crystalline Pt3Nb on amorphous HfO2
functional: ML-r²SCAN
remark: a learned potential made the glass
unrelaxed Wad: 3.00 J m-2

crystalline IrMo on a-HfO2
functional: ML-r²SCAN
remark: a learned potential made the glass
unrelaxed Wad: 2.79 J m-2

W3Os on amorphous SiO2
functional: ML-r²SCAN
remark: a learned potential made the glass
unrelaxed Wad: 1.72 J m-2

crystalline Ta3MoC4 on a-SiO2
functional: ML-r²SCAN
remark: a learned potential made the glass
unrelaxed Wad: 0.90 J m-2

BaNi on a-HfSiO4
functional: ML-r²SCAN
remark: a learned potential made the glass
unrelaxed Wad: 2.03 J m-2

crystalline Ti3AlN4 on amorphous HfO2 with 4.5 O/nm² between them
functional: ML-r²SCAN
remark: a learned potential made the glass
unrelaxed Wad: 5.17 J m-2

In3Ru on a-ZrO2, with 7 O/nm² at the interface
functional: ML-r²SCAN
remark: a learned potential made the glass
unrelaxed Wad: 2.41 J m-2

crystalline W3TaC4 on a-ZrO2
functional: ML-r²SCAN
remark: a learned potential made the glass
unrelaxed Wad: 1.93 J m-2

NbRh on a-ZrO2
functional: ML-r²SCAN
remark: a learned potential made the glass
unrelaxed Wad: 3.11 J m-2

Al3Mo on a-Al2O3, with 2 O/nm² at the interface
functional: ML-r²SCAN
remark: a learned potential made the glass
unrelaxed Wad: 1.78 J m-2

NbSc on a-Al2O3
functional: ML-r²SCAN
remark: a learned potential made the glass
unrelaxed Wad: 4.12 J m-2

crystalline V3TaN4 on a-Al2O3, with 2 O/nm² at the interface
functional: ML-r²SCAN
remark: a learned potential made the glass
unrelaxed Wad: 2.39 J m-2

Mg3Ba on a-HfO2
functional: ML-r²SCAN
remark: a learned potential made the glass
unrelaxed Wad: 1.95 J m-2

OsTi on a-ZrO2
functional: ML-r²SCAN
remark: a learned potential made the glass
unrelaxed Wad: 3.77 J m-2

Lu3Ba on a-ZrO2
functional: ML-r²SCAN
remark: a learned potential made the glass
unrelaxed Wad: 3.93 J m-2

crystalline W3AlN4 on a-HfSiO4
functional: ML-r²SCAN
remark: a learned potential made the glass
unrelaxed Wad: 1.29 J m-2

largely disordered Y3Bi on a-HfO2, with 4.5 O/nm² at the interface
functional: ML-r²SCAN
remark: a learned potential made the glass
unrelaxed Wad: 3.88 J m-2

crystalline Hf3YC4 on amorphous HfO2
functional: ML-r²SCAN
remark: a learned potential made the glass
unrelaxed Wad: 3.58 J m-2

Ga3Y on a-HfO2
functional: ML-r²SCAN
remark: a learned potential made the glass
unrelaxed Wad: 1.88 J m-2

Pt3Ni on a-HfSiO4
functional: ML-r²SCAN
remark: a learned potential made the glass
unrelaxed Wad: 0.90 J m-2

Si3Y on a-Al2O3, with 2 O/nm² at the interface
functional: ML-r²SCAN
remark: a learned potential made the glass
unrelaxed Wad: 2.18 J m-2

largely disordered MgSr on a-HfO2, with 4.5 O/nm² at the interface
functional: ML-r²SCAN
remark: a learned potential made the glass
unrelaxed Wad: 3.18 J m-2

crystalline TaZrC2 on a-ZrO2
functional: ML-r²SCAN
remark: a learned potential made the glass
unrelaxed Wad: 2.06 J m-2

Mo3In on a-ZrO2, with 2 O/nm² at the interface
functional: ML-r²SCAN
remark: a learned potential made the glass
unrelaxed Wad: 2.15 J m-2